Neural-network predictions for real and hypothetical materials

crystal  space group  theory  result
Bi2 O6 Ra1  #162  ML-HSE06, on the structure from r2SCAN  ε∞ (HSE06) 3.74
NaTaO2  P63/mmc  ML-r²SCAN  electronic dielectric constant 7.27
Ag2 S4 Sn1 Sr1  #121  ML-r²SCAN  r2SCAN electronic dielectric constant 6.22
Sm3AuO6  P-1  ML-r²SCAN  electronic dielectric constant 4.78
K1 O8 S2 V1  #12  ML-r2SCAN+U and HSE06  electronic dielectric constant 2.59
Ba1 Mg3 O12 Ti4  #132  ML-r2SCANh  electronic dielectric constant 4.96
NiMn2SnO6  P1  ML-r2SCAN+U+rVV10 and PBEsol+U  electronic dielectric constant 8.0
O6 Pb2 Ti1  #59  ML-r²SCAN  r2SCAN electronic dielectric constant 6.68
Mg25 Se27 Sn1  #8  ML-r²SCAN  r2SCAN electronic dielectric constant 4.61
RbCuZrS3  Cmcm  ML-r²SCAN  r2SCAN electronic dielectric constant 7.08
ordered Mg0.5Zn0.5F2  #2  ML-r²SCAN  electronic dielectric constant 2.16
LiGaSi4O10  P2/c  ML-r²SCAN  electronic dielectric constant 2.41
HfTeGe2O6  Pmc21  ML-r²SCAN  r2SCAN electronic dielectric constant 4.45
La2 Mo2 O11 Te1 Zn1  #113  ML-r2SCAN and r2SCAN+rVV10  electronic dielectric constant 4.24
Cu3 In5 P13 Sb1  #8  ML-HSEsol  electronic dielectric constant 12.5
Al1 As1 Be4 Se4  #82  ML-HSE06, on the structure from B3LYP  ε∞ (HSE06) 6.09
Al1 F12 Sn2 Tl3  #225  ML-r2SCAN and HSE06  electronic dielectric constant 2.74
ordered Hg0.2Mg0.8S  #160  ML-r2SCAN and r2SCAN+rVV10  electronic dielectric constant 4.65
Ag1 B1 S1 Se1  #6  ML-HSE06  electronic dielectric constant 6.35
Ba1 Ca2 Mg1 S4  #74  ML-r2SCAN and r2SCAN+rVV10  electronic dielectric constant 4.80
Be2GeSiN4  I-4  ML-r²SCAN  r2SCAN electronic dielectric constant 4.65
Al3 Ga2 Sc1 Se6  #58  ML-HSE06  electronic dielectric constant 7.67
NaTm(SO4)2  P21/m  ML-r²SCAN  electronic dielectric constant 2.58
Zn3BN3  P21/c  ML-HSE06  electronic dielectric constant 5.06
F3 In1 O1  #221  ML-r2SCAN+U and HSE06  electronic dielectric constant 2.03
Fe2 O7 Ti2  #227  ML-r²SCAN  electronic dielectric constant 7.50
SbF3 (antimony(III) fluoride)  #138  ML-r²SCAN  electronic dielectric constant 2.81
Br4 Cs1 O1 Pa1  #148  ML-r²SCAN  electronic dielectric constant 3.28
C1 La2 N4 Zn1  #8  ML-r²SCAN  r2SCAN electronic dielectric constant 6.15
Cu6 Sc1 Te6 Y1  #2  ML-HSE06  electronic dielectric constant 11.0
Fr1 Nb1 O8 P2  #12  ML-HSE06, on the structure from r2SCAN  ε∞ (HSE06) 2.80
As3 Ca1 Mn1 Nb1 O12  #9  ML-r2SCAN+U and HSE06  electronic dielectric constant 3.30